Estimates for ideal, clean interfaces

formula	theory	work per unit area to separate the interface into two free surfaces [J m⁻²]
MgAu(100) with a NbIr3(100) overlayer	ML-estimated r²SCAN+rVV10	3.74